Values estimated by a neural network for possibly hypothetical materials:

[ML-r2SCAN+rVV10] C9H16N2O3 (space group P-3m1): hole effective mass = 7.3 m_0
[ML-DFT-r2SCAN] amorphous (Ta2O5)0.198(BaO)0.287(WO3)0.263(TiO2)0.251 (remark: a learned potential made the glass): static relative permittivity = 15.5
[ML-r2SCAN+rVV10 with HSE06 band edges] cubic TiC(100)/trigonal SrMg2N2(10-11) stack (remark: this method failed a lab check): E_c − E_F at the interface = 1.70 eV
[ML-r2SCAN+rVV10] 2L-V2Te5 (remark: this method failed a lab check): interlayer separation energy = 0.350 J/m^2
[ML-r2SCAN+rVV10] bilayer TaOCl2 (remark: this method failed a lab check): interlayer separation energy = 0.227 J/m^2
[ML-r2SCAN+rVV10] monoclinic Sn6Ge7IrSe2 (space group C2, no. 5): elastic shear modulus = 26.0 GPa
[ML-r2SCAN+rVV10 with HSE06 band edges] monoclinic Ag2Ga2S3Se (space group C2, no. 5), Se-site vacancy (VSe), at the allowed chemical potentials that minimize its formation energy (remark: further charges may be stable): ΔH_f (E_F = E_VBM + E_g/2) = 1.76 eV
[ML-r2SCAN+D3] amorphous Si14Sb4Te82 (remark: a learned potential made the glass): formation energy = 0.07 eV atom⁻¹